Properties predicted by machine learning for real and hypothetical materials (not first-principles results):

formula; space group; case; functional; remark; result
LaAlTeO6; P312, no. 149; (2-1-12) slab; ML-r2SCAN meta-GGA; -; ionization energy 6.60 eV
CsRbS; I4/mmm, no. 139; -; ML-r2SCAN+rVV10; -; CBM effective mass 0.36 m0
CuCdAlTe3; Cm, no. 8; oxygen atom occupying a tellurium lattice site (OTe), optimal growth conditions for forming the defect; ML-r2SCAN+rVV10 with HSE06 band edges; further charges may be stable; formation energy ΔEf with the Fermi level at the center of the bandgap 2.67 eV
Rb5Ba2Li3F30; P2/m, no. 10; -; ML-HSE06 hybrid DFT; -; predicted VBM–CBM gap 2.99 eV
Be2Al3PN6; P31m; P and Be on each other's sites, charge: 0; ML-r2SCAN meta-GGA; -; formation energy of a pair of neighbouring anti-site defects 2.63 eV
Li (110) on top of Ca-terminated CaSnO3 (010); -; -; ML-r2SCAN+rVV10; this method failed a lab check; interface separation energy 1.14 J/m2
Nb2Cu6Te14Mo2Ir; R3; (10-11) surface; ML-r2SCAN meta-GGA; -; γ_surf 0.40 J/m2
ErAg3Sb3PS10; P-1, no. 2; -; ML-r2SCAN meta-GGA; -; CBM effective mass 0.94 m0
ZrMgP; P1, no. 1; -; ML-r2SCAN meta-GGA; -; intraband plasma frequency 1.74 eV
bcc K (110)/orthorhombic SrH2 (100); -; -; ML-r2SCAN+rVV10 with HSE06 band edges; this method failed a lab check; Ec − EF at the interface 0.97 eV
Mo2C/InAlAs2 (001) Schottky junction; -; -; ML-r2SCAN meta-GGA; -; interface energy per unit area 1.62 J/m2
ZnHfTa2O8; C2/c, no. 15; -; ML-r2SCAN meta-GGA; without LO-TO splitting; top zone-centre optical mode 855 1/cm
In6P5F; C2/m, no. 12; (010) slab; ML-RPBE; -; RPBE ΔE_ads(*N) 0.88 eV
Rb3Sc2AlF12; P-1, no. 2; -; ML-r2SCAN meta-GGA; -; electronic dielectric constant 2.09
Hf6Ni7Al16; Fm-3m, no. 225; Al–Ni antisite pair, charge: 0; ML-r2SCAN meta-GGA; -; formation energy of a pair of neighbouring anti-site defects 1.50 eV
Cd2GeS3; P-3m1, no. 164; -; ML-r2SCAN meta-GGA; -; modulus of rigidity 32.8 GPa
La0.5Bi0.5InO3/SrTiO3 on SrTiO3(001); -; -; an ML model of a dielectric-dependent hybrid + SOC; this method failed a lab check; Ev(La0.5Bi0.5InO3) - Ev(SrTiO3) 0.56 eV
β-PbF2 (111)/trigonal Ag2BaS2 (0001) heterojunction, fit 3; -; -; ML-r2SCAN+rVV10 with HSE06 band edges; -; Ev(PbF2) - Ev(Ag2BaS2) -2.07 eV
KCaSI; P3m1, no. 156; -; ML-r2SCAN+rVV10; -; CBM effective mass 0.62 m0
Ba2Zn3As2O2; I4/mmm; (105) surface, from the bulk band edges; ML-HSE06 hybrid DFT; -; ionization energy 3.71 eV
Ta3Ni; Pm-3n; -; ML-r2SCAN meta-GGA; -; predicted VBM–CBM gap 0.00 eV
RbAlSiO4; Pna21; -; ML-r2SCAN meta-GGA; -; average lattice thermal conductivity κL at 300 K without isotope scattering (Boltzmann transport equation, r2SCAN) 1.56 W/(m·K)
BaCdGeTe4; Ama2, no. 40; fluorine atom occupying a tellurium lattice site (FTe); ML-HSE06 hybrid DFT; further charges may be stable; charge-state transition level (+/0) referenced to the VBM 0.88 eV
EuHP4O12; P2_1/c, no. 14; -; ML-HSE06 hybrid DFT; -; predicted VBM–CBM gap 3.66 eV
Zr5Al2Co7Cu; P1; -; ML-r2SCAN meta-GGA; -; bulk modulus B0 141 GPa
CsHf2N3; P-3m1, no. 164; (01-13) slab; ML-r2SCAN meta-GGA; -; ionization energy 2.80 eV
Cu15Ge4; I-43d, no. 220; (111) slab; ML-RPBE; -; RPBE ΔE_ads(*H) -0.31 eV
ordered TbZn0.5Mg0.5; Fm-3m, no. 225; -; ML-r2SCAN meta-GGA; -; bulk modulus B0 53 GPa
TlBiSe2; P63/mmc; -; ML-r2SCAN meta-GGA; -; predicted VBM–CBM gap 0.53 eV
Cs2KBiBr6; P2_1/c, no. 14; -; ML-r2SCAN+rVV10; -; CBM effective mass 1.17 m0
K2Zn3S4; Ibam, no. 72; (010) slab, from the bulk band edges; ML-HSE06 hybrid DFT; -; ionization energy 5.78 eV
Fe7CuAs4O20; P1, no. 1; neutral oxygen vacancy defect (VO), O-rich limit; ML-r2SCAN meta-GGA; -; formation enthalpy 2.18 eV